Machine-learning estimates, not calculations

| Crystal | Symmetry | Case | Functional | Remark | Result |
|---|---|---|---|---|---|
| bixbyite Y2O3 | - | Ge occupying one Y site and an interstitial K atom side by side | ML-predicted HSE06 | - | association energy for Ge_Y(-2) + K_i(+1) → Ge_Y–K_i(-1) 1.18 eV |
| HfZrO4 | Pc | Mn_i defect as a nearest neighbour of W on the Hf sublattice, an ordered alloy | surrogate HSE06 | shallow levels aren't counted | +3/+2 level, VBM-referenced 2.9 eV |
| HfO2 | Pca21 | B replacing a Hf atom next to N replacing an O atom | estimated HSE06 | shallow levels aren't counted | transition level for -4/-8 relative to the VBM 6.08 eV |
| tetragonal SrTiO3 | I4/mcm | Al_Sr-Zn_Ti complex | ML-HSE06 | - | defect-pair binding energy for Al_Sr(+1) + Zn_Ti(0) → Al_Sr–Zn_Ti(+1) 0.33 eV |
| wurtzite GaN | - | Lu on Ga's site next to interstitial Na | ML-HSE06 | - | association energy for Lu_Ga(0) + Na_i(+1) → Lu_Ga–Na_i(+1) 0.1 eV |
| α-quartz SiO2 | - | Al_Si-Ba_Si complex | ML-estimated HSE06 | shallow levels aren't counted | energy of the +1/0 transition above the valence band top 1.46 eV |
| 4H-SiC | - | substitutional Be on the C sublattice paired with N in place of one C atom | ML-HSE06 | - | binding energy (positive if they attract) (Be_C(0) + N_C(+1) → Be_C–N_C(+1)) 0.46 eV |
| beta-Si3N4 | P63/m | complex of Te occupying one N site and C occupying one N site at nearest-neighbour separation | ML-HSE06 | - | binding energy (attraction positive) for C_N(+1) + Te_N(+1) → C_N–Te_N(+2) 0.38 eV |